These calculated values have been blurred a little, so none is exact

At the approximate hybrid DFT (HSE06) level, a fluorine–nitrogen defect pair (F_O–Nᵢ) in monoclinic HfO₂ in P2₁/c (remark: F_O–N_i can rearrange into a lower defect; N_i can rearrange into a lower defect) shows a pair binding energy for neutral defects (positive means attraction) of 3.32 eV.
At the approximate hybrid DFT (HSE06) level, a zinc–iron defect pair (Zn_Si–Feᵢ) in diamond cubic Si shows a charge-state transition level (-/0) referenced to the VBM of 0.97 eV.